{"compound": "TiV4Zn3", "space_group": "I4/mmm", "method": "ML-r2SCAN", "maximum sphere-projected spin moment [Bohr magnetons]": 1.47}
{"compound": "Li5In10Au5Se12O8", "space_group": "I-42m", "method": "ML-r²SCAN+rVV10", "density of states at the Fermi level [per eV per atom]": 0.0366}